# Learned estimates of DFT results for materials that may not exist (not simulated directly)

Compound & Space group & Functional & Bulk modulus [GPa] \\
\hline
WNiCo2 & P4/mmm & ML-DFT-r2SCAN & 267 \\
LaScSi2 & Cmcm & ML-DFT-r2SCAN & 84 \\
Sn4Ir7Ge6 & Im-3m & ML-DFT-r2SCAN & 183 \\
trigonal Ti$_4$SiB$_7$ & P$\bar{3}$m1, No. 164 & ML-DFT-r2SCAN & 231 \\